These calculated values have been blurred a little, so none is exact

crystal & space group & system & functional & result \\
\hline
ferroelectric orthorhombic HfO$_2$ & - & Ta–La complex (Ta$_{Hf}$–La$_{Hf}$) & approximate HSE06 hybrid DFT & (0/1+) charge transition level above the VBM 0.71 eV \\
Si-I & - & Cr–Ge complex (Cr$_{i}$–Ge$_{Si}$) & approximate HSE06 hybrid DFT & binding energy of the complex for Ge$_{Si}^{0}$ + Cr$_{i}^{1+}$ → (Ge$_{Si}$–Cr$_{i}$)$^{1+}$ (positive means attraction) 0.03 eV \\
alpha-Al$_2$O$_3$ & - & Ge–Ga complex (Ge$_{Al}$–Ga$_{Al}$) & approximate HSE06 hybrid DFT & binding energy of the complex for E$_F$ at midgap (positive means attraction) 0 eV \\
4H-SiC & P6$_3$mc, hexagonal & Be–B complex (Be$_{Si}$–B$_{Si}$) & approximate HSE06 hybrid DFT & (3−/2−) charge transition level above the VBM 2.02 eV \\